Surrogate-model predictions for possibly hypothetical materials (not calculations).

CaMgZr2O6 (space group R3, #146) was studied in ML-r2SCAN, where its static dielectric constant equals 15.8.

Within ML-r²SCAN+rVV10, amorphous Si58N36Ca6 oxide (remark: a learned potential made the glass) is found to have a Young's modulus of 59 GPa.

Bi in Pt at 650 K was studied in ML-r2SCAN, where its free energy of segregation to grain boundaries equals -0.70 eV.

Sb2Po2Se (space group R-3m, #166) was studied in ML-r²SCAN+rVV10, where its estimated band gap equals 0.00 eV.

Within ML-r2SCAN, a (110) slab of MnCo10B3 (space group Fm-3m, #225) is found to have a surface energy of 2.58 J/m².

Within ML-r2SCAN, WGe2 on AlGaN2(000-1) is found to have an interface energy of 2.13 J/m².

Within ML-HSE06, a (131) slab of LiGaCr2O8 (space group C2/m, #12) (from the bulk band edges) is found to have an ionization energy of 9.14 eV.

Within ML-r²SCAN+rVV10, melt-quenched amorphous (GeO2)0.698(Ga2O3)0.183(ZnO)0.118 (remark: a learned potential made the glass) is found to have a Young's modulus of 70 GPa.

Within ML-r2SCAN, a (110) slab of GaAsO4 (space group C2221, #20) (from the bulk band edges) is found to have an ionization energy of 9.26 eV.

Ir(001) on CaF2(111) (fluorite structure) was studied in ML-r²SCAN+rVV10 with HSE06 band edges, where its electron barrier equals 4.60 eV.

Within ML-r²SCAN+rVV10 with HSE06 band edges, cubic indium oxide (100) on orthorhombic yttrium orthoaluminate (001) is found to have a valence offset (film less substrate) of 0.21 eV.

Within ML-HSE06 with spin–orbit coupling, In0.625Al0.375As0.25P0.75/MgS0.25Se0.6875Te0.0625 on CdS(001) (remark: this method failed a lab check) is found to have a hole barrier from the first layer into the second of 1.11 eV.

Within ML-r2SCAN, LaAgZnSb2 (space group P3m1) (remark: without LO-TO splitting) is found to have a highest zone-center phonon of 166 cm⁻¹.

A neutral V vacancy in V2FeSiRh28 (space group I-4) (V-rich) was studied in ML-r2SCAN, where its formation energy equals 3.41 eV.

Within ML-r2SCAN, a dilute Ti solute in Rh (space group Fm-3m) is found to have a heat of solution from its element of -2.68 eV.

Sr16TiSn7Ge8P32 (space group I-4, #82) was studied in ML-r2SCAN, where its electronic permittivity by r2SCAN equals 9.1.